# A fitted model's guesses for known or invented materials

With ML-r2SCAN+rVV10, we obtain for Si2TeO3 (#8) an effective hole mass of 1.29 mₑ. With ML-r2SCAN+rVV10, we obtain for Ra2BiI (#166) an effective hole mass of 2.65 mₑ. With ML-r2SCAN+U+rVV10, we obtain for Rb5Pu4U6V5Br40 (Aem2) an effective hole mass of 23.9 mₑ. With ML-r2SCAN, we obtain for La13Gd3SiO26 (#8) an effective hole mass of 7.3 mₑ. With ML-r2SCAN+rVV10, we obtain for SiAs2SeS (#82) an effective hole mass of 0.98 mₑ. With ML-r2SCAN, we obtain for Cs2TiAs2O6 (#163) an effective hole mass of 1.64 mₑ. With ML-r2SCAN+rVV10, we obtain for Rb2Ti2VNiTe5Se6 (#4) an effective hole mass of 2.94 mₑ. Calculations on SrW2O6 (#12) with ML-r2SCAN+U yield an effective hole mass of 4.5 mₑ.